Estimated by a model fitted to DFT

According to ML-HSE06, the As–F complex (As_{Ga}–F_{As}) in GaAs has a pair binding energy for As_{Ga} (q = 0) + F_{As} (q = 0) → (As_{Ga}–F_{As}) (q = 0) (energy cost of separating the pair) of 2.06 eV.
At the ML-HSE06 level, the Ga–Ge complex (Ga_{Cu}–Ge_{Cu}) in cuprite (Cu₂O) shows a pair binding energy for Fermi energy at the conduction band edge (energy cost of separating the pair) of 0.1 eV.
At the estimated HSE06 level, Au hopping between interstitial positions in wurtzite BeO (charge state -1) shows a migration barrier of 0.78 eV.
At the ML-predicted HSE06 level, the Fe–Sr complex (Fe_{W}–Sr_{W}) in 2H-WSe₂ shows a pair binding energy for Fe_{W} (q = 0) + Sr_{W} (q = -1) → (Fe_{W}–Sr_{W}) (q = -1) (energy cost of separating the pair) of 0.47 eV.
At the ML-HSE06 level, the C–Sc complex (C_{Al}–Sc_{Al}) in corundum (Al₂O₃) shows a pair binding energy for C_{Al} (q = +2) + Sc_{Al} (q = 0) → (C_{Al}–Sc_{Al}) (q = +2) (energy cost of separating the pair) of 0.66 eV.
According to ML-HSE06, the Be–Li complex (Be_{Sn}–Liᵢ) in rutile SnO₂ (space group P4₂/mnm, tetragonal) has a pair binding energy for Be_{Sn} (q = 0) + Liᵢ (q = +1) → (Be_{Sn}–Liᵢ) (q = +1) (energy cost of separating the pair) of 0.8 eV.
At the ML-HSE06 level, Br on O's site next to interstitial H in rutile TiO2 (space group P42/mnm) shows a pair binding energy for Br_{O} (q = +1) + Hᵢ (q = +1) → (Br_{O}–Hᵢ) (q = +2) (energy cost of separating the pair) of 0.03 eV.
At the ML-HSE06 level, Hf hopping between interstitial positions in 4H-SiC (charge state +1) shows a migration barrier of 2.3 eV.
At the ML-HSE06 level, the Mg–Nb complex (Mg_{Si}–Nb_{Si}) in beta-Si₃N₄ shows a pair binding energy for Mg_{Si} (q = 0) + Nb_{Si} (q = +1) → (Mg_{Si}–Nb_{Si}) (q = +1) (energy cost of separating the pair) of 0.75 eV.
According to ML-HSE06, the Cu–Cu complex (Cu_{Zn}–Cu_{Zn}) in ZnO (remark: shallow levels aren't counted) has an ε(+/0) − Ev of 0.23 eV.
At the ML-predicted HSE06 level, the Ga–In complex (Ga_{Zr}–In_{Zr}) in m-ZrO₂ shows a pair binding energy for Fermi level at the host's own trapped hole's level (energy cost of separating the pair) of 0.98 eV.
According to estimated HSE06, I hopping between interstitial positions in α-quartz SiO₂ (charge state +1) has a migration barrier of 0.56 eV.
According to surrogate HSE06, interstitial H next to interstitial Ni in zinc-blende InP (space group F-43m) (remark: shallow levels aren't counted) has an Ec − ε(+/-) of 0.12 eV.
According to ML-HSE06, the B–Na complex (B_{Sn}–Naᵢ) in α-SnO (space group P4/nmm, tetragonal) has a pair binding energy for B_{Sn} (q = -1) + Naᵢ (q = +1) → (B_{Sn}–Naᵢ) (q = 0) (energy cost of separating the pair) of 0.63 eV.
According to estimated HSE06, Al on Mo's site next to C on S's site in 2H-MoS2 (space group P63/mmc) has a pair binding energy for Al_{Mo} (q = -2) + C_{S} (q = 0) → (Al_{Mo}–C_{S}) (q = -2) (energy cost of separating the pair) of 0.46 eV.
According to surrogate HSE06, the O–N complex (O_{C}–Nᵢ) in cubic diamond (C) (remark: shallow levels aren't counted) has an ε(0/-) − Ev of 3.89 eV.
According to surrogate HSE06, Mg on Ga's site next to interstitial Cu in beta-Ga2O3 (space group C2/m) has a pair binding energy for neutral pair from neutral constituents (energy cost of separating the pair) of 4.06 eV.
According to ML-predicted HSE06, the Ga–Zr complex (Ga_{Y}–Zr_{Y}) in bixbyite Y₂O₃ has a pair binding energy for Fermi energy at mid-gap (energy cost of separating the pair) of 0.23 eV.
According to ML-HSE06, the Zr–H complex (Zr_{Sr}–Hᵢ) in tetragonal SrTiO₃ (space group I4/mcm, tetragonal) has a pair binding energy for Zr_{Sr} (q = 0) + Hᵢ (q = +1) → (Zr_{Sr}–Hᵢ) (q = +1) (energy cost of separating the pair) of 0.26 eV.
At the ML-estimated HSE06 level, Ga on Ge's site next to In on Ge's site in rutile GeO2 (space group P42/mnm) shows a pair binding energy for Ga_{Ge} (q = -1) + In_{Ge} (q = 0) → (Ga_{Ge}–In_{Ge}) (q = -1) (energy cost of separating the pair) of 0.19 eV.
According to estimated HSE06, the Cd–Cl complex (Cd_{Ga}–Clᵢ) in GaN has a pair binding energy for Cd_{Ga} (q = -1) + Clᵢ (q = +1) → (Cd_{Ga}–Clᵢ) (q = 0) (energy cost of separating the pair) of 0.85 eV.
According to ML-HSE06, the S–F complex (S_{Si}–Fᵢ) in zinc-blende Si₀.₅Ge₀.₅ (chemically ordered alloy) has a pair binding energy for S_{Si} (q = +2) + Fᵢ (q = -1) → (S_{Si}–Fᵢ) (q = +1) (energy cost of separating the pair) of 0.98 eV.
According to ML-estimated r²SCAN, Mn migration by the interstitial mechanism in LaAlO3 (space group R-3c) (rhombohedral, charge +2) has a migration barrier of 1.41 eV.
According to ML-estimated HSE06, diffusion of the Cd_{Hf}-V_{Hf} complex in polar orthorhombic HfO₂ (charge state -6) has a migration barrier of 2.44 eV.
At the estimated HSE06 level, Ga on O's site next to interstitial Na in HfZrO4 (space group Pc) (an ordered alloy) shows a pair binding energy for Ga_{O} (q = -2) + Naᵢ (q = +1) → (Ga_{O}–Naᵢ) (q = -1) (energy cost of separating the pair) of 0.68 eV.
At the surrogate HSE06 level, the Mg–Si complex (Mg_{Ca}–Si_{Ca}) in fluorite CaF₂ (remark: shallow levels aren't counted) shows an ε(2-/3-) − Ev of 9.31 eV.
According to estimated r²SCAN, diffusion of the Ta_{N}-V_{N} complex in TiN has a migration barrier of 3.74 eV.
At the ML-r²SCAN level, diffusion of the Re_{N}-V_{N} complex in WC-type TaN shows a migration barrier of 4.89 eV.
According to ML-estimated HSE06, Ta on La's site next to interstitial Be in hexagonal La2O3 (space group P-3m1) (remark: shallow levels aren't counted) has an ε(0/2-) − Ev of 4.92 eV.
At the ML-HSE06 level, the Sn–Cu complex (Sn_{W}–Cuᵢ) in tungstenite (WS₂) (space group P6₃/mmc, hexagonal) shows a pair binding energy for neutral pair from neutral constituents (energy cost of separating the pair) of 1.63 eV.
According to ML-HSE06, the B–F complex (B_{N}–F_{N}) in h-BN (space group P6₃/mmc, hexagonal) has a pair binding energy for neutral pair from neutral constituents (energy cost of separating the pair) of 2.7 eV.
At the ML-predicted HSE06 level, the Al–N complex (Al_{Si}–Nᵢ) in Si shows a pair binding energy for Al_{Si} (q = -1) + Nᵢ (q = +1) → (Al_{Si}–Nᵢ) (q = 0) (energy cost of separating the pair) of 1.15 eV.